ML-r²SCAN with HSE06 band edges predicts that ScSn<sub>2</sub> on top of c-BN (110) (remark: this method failed a lab check) has an n-type SBH of 2.49 eV.
ML-r²SCAN gives the crystalline Pd<sub>3</sub>HfN<sub>4</sub>–a-HfSiO<sub>4</sub> interface, with 2 O/nm² at the interface (remark: a learned potential made the glass) an unrelaxed work of adhesion of 1.84 J m⁻².
ML-r²SCAN predicts that Hf<sub>5</sub>Ga<sub>3</sub> on top of H-terminated diamond (111) has an interfacial energy per unit area (γ<sub>int</sub>) of 0.73 J m⁻².
ML-r²SCAN gives the orthorhombic AlSrBa<sub>2</sub>P<sub>3</sub>(001) surface (Cmcm) a VBM depth below vacuum of 2.89 eV.